Machine-learning estimates, not calculations

## I4/mmm TiH2(112) on Fm-3m NaCl(110)
surrogate r2SCAN+rVV10 results
remark: this method failed a lab check: work of separation
work of separation: 0.7 J/m²

## TaO2 (110) on top of Er (10-10)
surrogate r2SCAN+rVV10 results
work of separation: 3.51 J/m²

## P213 RuGe(100) on I41/a HfGeO4(001)
surrogate r2SCAN+rVV10 results
work of separation: 1.23 J/m²

## Au (100) on top of Ta (110)
surrogate r2SCAN+rVV10 results
work of separation: 4.25 J/m²

## TiTe2 (0001) on top of Pb3O4 (100)
surrogate r2SCAN+rVV10 results
remark: this method failed a lab check: work of separation
work of separation: 0.27 J/m²

## TiH2 (101) on top of HfSi (110)
surrogate r2SCAN+rVV10 results
work of separation: 2.12 J/m²

## CuAl2 (110) on top of Hf3Si2 (100)
surrogate r2SCAN+rVV10 results
work of separation: 3.38 J/m²

## α-W (110) on top of Al6Ge5 (10-11)
surrogate r2SCAN+rVV10 results
remark: this method failed a lab check: work of separation
work of separation: 3.35 J/m²

## SrAl4O7 (001) on top of CrSi2 (10-10)
surrogate r2SCAN+rVV10 results
work of separation: 1.9 J/m²

## InGaAs2 (112) [zincblende (110)] on top of tetragonal PbTiO3 (100)
surrogate r2SCAN+rVV10 results
work of separation: 0.71 J/m²

## BaAg2 (011) on top of Y2Si2O7 (110)
surrogate r2SCAN+rVV10 results
remark: this method failed a lab check: work of separation
work of separation: 1.08 J/m²

## ZrC (100) on top of SnTe (100)
surrogate r2SCAN+rVV10 results
remark: this method failed a lab check: work of separation
work of separation: 0.95 J/m²

## Fd-3m C(111) on F-43m YPtSb(110)
surrogate r2SCAN+rVV10 results
work of separation: 3.32 J/m²

## Li3NbO4 (110) on top of ZnSnP2 (110)
surrogate r2SCAN+rVV10 results
work of separation: 0.66 J/m²

## Cmcm Nb2B3(111) on Pnma SnSe(100)
surrogate r2SCAN+rVV10 results
remark: this method failed a lab check: work of separation
work of separation: 1.31 J/m²

## NiSb (10-11) on top of rhombohedral MoS2 (0001)
surrogate r2SCAN+rVV10 results
remark: this method failed a lab check: work of separation
work of separation: 1.01 J/m²

## ZrB2 (10-11) on top of PdSb2 (111)
surrogate r2SCAN+rVV10 results
work of separation: 2.59 J/m²

## Nb3Te (111) on top of NbAu2 (10-10)
surrogate r2SCAN+rVV10 results
work of separation: 4.6 J/m²

## WO3 (001) on top of rhombohedral LaAlO3 (01-12)
surrogate r2SCAN+rVV10 results
work of separation: 2.33 J/m²

## V2B3 (010) on top of SrPd5 (10-10)
surrogate r2SCAN+rVV10 results
work of separation: 4.38 J/m²

## HfTe5 (021) on top of Fe (110)
surrogate r2SCAN+rVV10 results
work of separation: 1.81 J/m²

## Pm-3m KMnF3(100) on P21/c NdS2(010)
surrogate r2SCAN+rVV10 results
work of separation: 0.97 J/m²

## HfTe5 (010) on top of rhombohedral InSe (0001)
surrogate r2SCAN+rVV10 results
remark: this method failed a lab check: work of separation
work of separation: 0.2 J/m²

## Pd2B (010) on top of V2O5 (001)
surrogate r2SCAN+rVV10 results
remark: this method failed a lab check: work of separation
work of separation: 1.29 J/m²

## CuAu3 (100) on top of PdCu3 (100)
surrogate r2SCAN+rVV10 results
work of separation: 3.26 J/m²

## ScAl3C3 (0001) on top of Si (111)
surrogate r2SCAN+rVV10 results
work of separation: 1.89 J/m²

## RbDyO2 (10-14) on top of NaErS2 (0001)
surrogate r2SCAN+rVV10 results
work of separation: 0.7 J/m²

## Ta2Ni (110) on top of Ni2Si (100)
surrogate r2SCAN+rVV10 results
work of separation: 5.07 J/m²

## ZrTe3 (10-1) on top of LiCl (100)
surrogate r2SCAN+rVV10 results
remark: this method failed a lab check: work of separation
work of separation: 0.25 J/m²

## TiSi2 (111) (Fddd) on top of YAg (111)
surrogate r2SCAN+rVV10 results
work of separation: 2.56 J/m²

## YbSi2 (11-21) on top of Ti5Se4 (100)
surrogate r2SCAN+rVV10 results
work of separation: 1.26 J/m²

## I41/amd TiO2(112) on R-3c NdAlO3(01-12)
surrogate r2SCAN+rVV10 results
work of separation: 1.93 J/m²